Estimates from a network trained on simulations for known or invented materials (not simulated directly).

ML-r²SCAN predicts that Ca3ZnIn3Ge2 (P-62m) has a reflectance at 633 nm of 60.9 %.